* Ba2In2TaN5 (space group C2): ML-HSE06 hybrid DFT predicted E_gap 2.65 eV
* LiMgSb (space group F-43m): ML-r2SCAN meta-GGA predicted E_gap 1.56 eV